According to ML-r2SCAN+U shifted to the HSE06 gap, CoF₁₁Hf₂Na [No. 12] has an index of refraction at 589 nm of 1.5.
At the ML-r2SCAN+rVV10 shifted to the HSE06 gap level, ClI₅Rb₂V [No. 107] shows an index of refraction at 589 nm of 2.2.
According to ML-r2SCAN shifted to the HSE06 gap, Al₂O₅Ti [No. 36] has an index of refraction at 589 nm of 1.9.
According to ML-r2SCAN shifted to the HSE06 gap, RbSbSe2 [C2/c] has an index of refraction at 589 nm of 2.9.
At the ML-r2SCAN+rVV10 shifted to the HSE06 gap level, Cs4KI5 [Immm] shows an index of refraction at 589 nm of 1.7.
At the ML-r2SCAN+rVV10 shifted to the HSE06 gap level, FrP2 [C2/m] shows an index of refraction at 589 nm of 2.9.
At the ML-r2SCAN+rVV10 shifted to the HSE06 gap level, Rb₂SeTe₃Y₂ [No. 156] shows an index of refraction at 589 nm of 2.6.
At the ML-r2SCAN shifted to the HSE06 gap level, Ba₃H₂Np₂O₁₁Pd₃Zn₃ [No. 44] shows an index of refraction at 589 nm of 2.5.
At the ML-r2SCAN+rVV10 shifted to the HSE06 gap level, Au2Cr2P2S11 [Pnma] shows an index of refraction at 589 nm of 2.8.
At the ML-r2SCAN+U shifted to the HSE06 gap level, MgO₁₂S₄ [No. 156] shows an index of refraction at 589 nm of 1.6.
At the ML-r2SCAN+rVV10 shifted to the HSE06 gap level, H₈N₄O₃Si₂ [No. 14] shows an index of refraction at 589 nm of 1.6.
According to ML-r2SCAN+rVV10 shifted to the HSE06 gap, GeK₂S₂Te [No. 12] has an index of refraction at 589 nm of 2.3.
At the ML-r2SCAN shifted to the HSE06 gap level, AsBi₃Ca₆Nb₄O₂₂ [No. 46] shows an index of refraction at 589 nm of 2.3.
At the ML-r2SCAN+rVV10 shifted to the HSE06 gap level, BaGeLi₂Se₃Te [No. 8] shows an index of refraction at 589 nm of 2.6.
At the ML-r2SCAN shifted to the HSE06 gap level, K₂O₆TeTh [No. 225] shows an index of refraction at 589 nm of 1.9.
According to ML-r2SCAN+rVV10 shifted to the HSE06 gap, Na2O2·8H2O [C2/c] has an index of refraction at 589 nm of 1.5.
At the ML-r2SCAN shifted to the HSE06 gap level, BaCdO2 [R-3m] shows an index of refraction at 589 nm of 2.1.
According to ML-r2SCAN+rVV10 shifted to the HSE06 gap, NpSe₄Ti [No. 12] has an index of refraction at 589 nm of 3.5.
According to ML-r2SCAN shifted to the HSE06 gap, BiCdO₆S₂ [No. 69] has an index of refraction at 589 nm of 2.1.
According to ML-r2SCAN+rVV10 shifted to the HSE06 gap, FrCsBi4Cl14 [P1] has an index of refraction at 589 nm of 2.1.
At the ML-r2SCAN+rVV10 shifted to the HSE06 gap level, GdP₂S₆Tl [No. 4] shows an index of refraction at 589 nm of 2.5.
At the ML-r2SCAN+U shifted to the HSE06 gap level, Fe₃Na₂O₆ [No. 2] shows an index of refraction at 589 nm of 2.5.
At the ML-r2SCAN shifted to the HSE06 gap level, AgF₅Li₄ [No. 156] shows an index of refraction at 589 nm of 1.5.
At the ML-r2SCAN+U+rVV10 shifted to the HSE06 gap level, Br₆CdCrCs₂ [No. 87] shows an index of refraction at 589 nm of 2.0.